cubic CsPbF3(110) covered by orthorhombic BiTi8O7(010), fit 3 / ML-r2SCAN+rVV10 (remark: this method failed a lab check) / ideal work of separation 0.86 J/m²
melt-quenched amorphous Si22.7Al12.3Ti2.2O52.2N10.7 / an ML model of a learned potential / mass density (ρ) 2.59 g/cm3
Ba(110)–Li3PO4(010) interface / ML-r2SCAN+rVV10 with HSE06 band edges / electron barrier height 2.21 eV
CaPdN [P42/mmc] / ML-r2SCAN meta-GGA (remark: without LO-TO splitting) / maximum zone-center phonon frequency (no LO-TO splitting) 773 cm⁻¹